Estimates for ideal, clean interfaces

Q: What does ML-estimated r²SCAN+rVV10 give for β′-TaRu(110)/D03 Fe$_3$Si(111)?
A: The W$_{sep}$ is 4.48 J m-2.

Task: estimate the ML-estimated r²SCAN+rVV10 result for cubic NiMnSb(111)/hexagonal Sm(0001).
Answer: W$_{sep}$ 2.38 J m-2

Task: estimate the ML-estimated r²SCAN+rVV10 result for Im-3m Mo(110) on C2/m Lu2Si2O7(110) (remark: this method failed a lab check: work of separation).
Answer: W$_{sep}$ 1.28 J m-2

Task: estimate the ML-estimated r²SCAN+rVV10 result for tetragonal CaO$_2$(001)/orthorhombic ZnSiN$_2$(010).
Answer: W$_{sep}$ 0.86 J m-2

Task: estimate the ML-estimated r²SCAN+rVV10 result for the interface between Rh(111) and GaN(11$\bar{2}$0) (remark: this method failed its lab check).
Answer: W$_{sep}$ 2.43 J m-2

Task: estimate the ML-estimated r²SCAN+rVV10 result for cubic CsPbCl$_3$(100)/orthorhombic AlInN$_2$(100) [wurtzite (11-20)].
Answer: W$_{sep}$ 1.26 J m-2

Q: What does ML-estimated r²SCAN+rVV10 give for monoclinic Pt$_5$Se$_4$(001)/cubic HfRu(100)?
A: The W$_{sep}$ is 3.48 J m-2.

Task: estimate the ML-estimated r²SCAN+rVV10 result for C2/m CuAl(11-2) on P63/mmc SrCuAs(10-10) (remark: this method failed a lab check: work of separation).
Answer: W$_{sep}$ 1.65 J m-2

Task: estimate the ML-estimated r²SCAN+rVV10 result for the interface between Ce(001) and CoSi$_2$(111) (remark: this method has passed no lab check, and failed one on pairs that react).
Answer: W$_{sep}$ 3.7 J m-2

Task: estimate the ML-estimated r²SCAN+rVV10 result for TaN(10$\bar{1}$1) (P$\bar{6}$m2)/cubic ZrMo$_2$(100).
Answer: W$_{sep}$ 4.29 J m-2

Q: What does ML-estimated r²SCAN+rVV10 give for tetragonal TiH$_2$(101)/tetragonal ZnGa$_2$Se$_4$(001) (remark: this method failed a lab check: work of separation)?
A: The W$_{sep}$ is 1.09 J m-2.

Q: What does ML-estimated r²SCAN+rVV10 give for bcc Nb(110)/trigonal SrSb$_2$O$_6$(11$\bar{2}$0) (remark: this method failed a lab check: work of separation)?
A: The W$_{sep}$ is 4.14 J m-2.

Task: estimate the ML-estimated r²SCAN+rVV10 result for rhombohedral Sb$_2$Te$_3$(0001)/tetragonal GeO$_2$(100).
Answer: W$_{sep}$ 0.24 J m-2

Task: estimate the ML-estimated r²SCAN+rVV10 result for Na(110) on Ta2C(01−11) (anti-CdI2 structure) (remark: this method has passed no lab check, and failed one on pairs that react).
Answer: W$_{sep}$ 1.28 J m-2

Task: estimate the ML-estimated r²SCAN+rVV10 result for cubic ScPt(110)/chalcopyrite MgGeAs$_2$(001) (remark: this method failed a lab check: work of separation).
Answer: W$_{sep}$ 1.87 J m-2

Task: estimate the ML-estimated r²SCAN+rVV10 result for trigonal TiSe$_2$(0001)/cubic LaCd(111).
Answer: W$_{sep}$ 1.81 J m-2

Task: estimate the ML-estimated r²SCAN+rVV10 result for Pm-3m ScPt(111) on I4/m Ga2Te5(100) (remark: this method failed a lab check: work of separation).
Answer: W$_{sep}$ 2.05 J m-2

Task: estimate the ML-estimated r²SCAN+rVV10 result for Fddd RuAl2(001) on Pnma PbBr2(001).
Answer: W$_{sep}$ 0.88 J m-2

Q: What does ML-estimated r²SCAN+rVV10 give for α-W(110)/cubic ZnS(111)B (remark: this method failed a lab check: work of separation)?
A: The W$_{sep}$ is 2.07 J m-2.

Q: What does ML-estimated r²SCAN+rVV10 give for cubic NiAl(110)/monoclinic TaAs$_2$(20$\bar{1}$)?
A: The W$_{sep}$ is 2.25 J m-2.

Q: What does ML-estimated r²SCAN+rVV10 give for cubic Pd$_3$Sn(110)/oP$_{10}$-CrB$_4$(101)?
A: The W$_{sep}$ is 3.18 J m-2.

Task: estimate the ML-estimated r²SCAN+rVV10 result for Fm-3m Al(100) on Pm-3m TbZn(100).
Answer: W$_{sep}$ 2.51 J m-2

Task: estimate the ML-estimated r²SCAN+rVV10 result for trigonal IrGe$_4$(10$\bar{1}$1)/ε-GaSe(0001) (remark: this method failed a lab check: work of separation).
Answer: W$_{sep}$ 0.26 J m-2

Task: estimate the ML-estimated r²SCAN+rVV10 result for P-3m1 MgBe2N2(0001) on P6322 BaAl2O4(0001).
Answer: W$_{sep}$ 2.51 J m-2

Task: estimate the ML-estimated r²SCAN+rVV10 result for cubic ScPt$_3$(100)/tetragonal FePd(101).
Answer: W$_{sep}$ 3.58 J m-2

Task: estimate the ML-estimated r²SCAN+rVV10 result for L12 NbRh$_3$(111)/hexagonal V$_2$AlC(0001).
Answer: W$_{sep}$ 5.5 J m-2

Task: estimate the ML-estimated r²SCAN+rVV10 result for orthorhombic PtGe$_2$(010)/tetragonal Co$_2$B(110).
Answer: W$_{sep}$ 3.48 J m-2

Q: What does ML-estimated r²SCAN+rVV10 give for cubic CaF$_2$(111)/cubic Ca$_3$BiN(110)?
A: The W$_{sep}$ is 0.56 J m-2.

Task: estimate the ML-estimated r²SCAN+rVV10 result for cubic Laves phase ScNi$_2$(110)/α-Al(110).
Answer: W$_{sep}$ 4.37 J m-2

Q: What does ML-estimated r²SCAN+rVV10 give for cubic ZrN(100)/β′-TaRu(111)?
A: The W$_{sep}$ is 3.04 J m-2.

Task: estimate the ML-estimated r²SCAN+rVV10 result for TiAl(101) on ZrC(110) (rock salt structure) (remark: this method has passed no lab check, and failed one on pairs that react).
Answer: W$_{sep}$ 3.91 J m-2

Q: What does ML-estimated r²SCAN+rVV10 give for rutile IrO$_2$(110)/cubic YIr$_2$(111)?
A: The W$_{sep}$ is 3.95 J m-2.